These notes report only estimates from a machine-learned model of what the named methods would give, not calculations or measurements. Some random noise has been added.

For NiSi on SiGe (110) with interstitial Ta at the interface (remark: an idealized interface), estimated r²SCAN gives the interfacial dopant segregation energy as -2.4 eV.
For an extra Mn atom between lattice sites where TaB2 meets SiGe (110) (remark: an idealized interface), the segregation energy per dopant atom expected from estimated r²SCAN is -2.1 eV.
If you need the interface segregation energy for interstitial Cu in the interfacial region of IrGe/Si (111) (remark: an idealized interface), estimated r²SCAN gives -1.81 eV.
The estimated r²SCAN functional places the segregation energy (energy change on moving the dopant from inside the semiconductor to its most stable interface site) for the PtGa2/Si (111) interface with Ga on the Si sublattice (remark: an idealized interface) at -0.6 eV.
For Mg on Ge (001) with an extra Cr atom between lattice sites at the interface (remark: an idealized interface), the dopant segregation energy (best interface site relative to the semiconductor interior, negative if the interface is preferred) at the estimated r²SCAN level of theory is -2.1 eV.
Within estimated r²SCAN, the interfacial segregation energy (energy at the preferred interface site, taking the semiconductor interior as zero) for the Hf_i defect at the interface of Cu on Ge (110) (remark: an idealized interface) comes to -2.7 eV.
Method: estimated r²SCAN; property: dopant segregation energy; structure: one F atom in an interstitial position at the plane of contact between Pb (fcc) and Si (110) (remark: an idealized interface); value: about -2.3 eV.
At the estimated r²SCAN level, the bulk-to-interface transfer energy (dopant energy at the best interface site minus that in the semiconductor) for the ScGe (CrB type)/SiGe (110) interface with the N interstitial (remark: an idealized interface) is -2.6 eV.
[estimated r²SCAN] The interfacial segregation energy (energy at the preferred interface site, taking the semiconductor interior as zero) for an interface between RhSb and Si (001) containing interstitial Hf (remark: an idealized interface) is about -2.75 eV.
What does estimated r²SCAN give for the segregation energy of the Ga-on-Si substitution located at the Si (111)/Sc5Si3 boundary (remark: an idealized interface)? -0.8 eV.
